Rough figures, taken from calculations and perturbed at random

Calculations on the Zr-C pair (ZrHf–CO) in Hf1 O2 (space group #29) with approximate HSE yield a pairing energy for n-type limit, E$_F$ = E$_c$ (isolated defects minus complex) of -0.58 eV.
Calculations on As on Si's site next to vanadium (V, which isn't a vacancy) on Si's site in 4H-SiC (space group P63mc) with approximate HSE yield a pairing energy for E$_F$ = E$_v$ + E$_g$/2 (isolated defects minus complex) of -0.13 eV.
Calculations on the vacancy-Si pair (VO–SiAl) in theta-Al$_2$O$_3$ with approximate HSE yield a pairing energy for Si$_\text{Al}^{×}$ + Va$_\text{O}^{×}$ -> (Si$_\text{Al}$–Va$_\text{O}$)$^{×}$ (isolated defects minus complex) of 1.17 eV.
Calculations on the S-N pair (SSi–NSi) in diamond cubic Si with approximate HSE yield a pairing energy for N$_\text{Si}^{×}$ + S$_\text{Si}^{×}$ -> (N$_\text{Si}$–S$_\text{Si}$)$^{×}$ (isolated defects minus complex) of 2.8 eV.
With approximate HSE, we obtain for the Nb-Hf pair (NbZr–HfZr) in baddeleyite (ZrO$_2$) a pairing energy for Fermi level at the host's own trapped hole's level (isolated defects minus complex) of -0.18 eV.
With approximate HSE, we obtain for the Zr-C pair (ZrSi–CO) in α-quartz SiO$_2$ (remark: the host may rearrange around C_O–Zr_Si(+1)) a pairing energy for C$_\text{O}^{•}$ + Zr$_\text{Si}^{×}$ -> (C$_\text{O}$–Zr$_\text{Si}$)$^{•}$ (isolated defects minus complex) of 0.74 eV.